trigonal Rb3SrSi18H18PtCl9 (P-3m1) was studied in ML-r2SCAN+rVV10, where its B0 equals 24.4 GPa.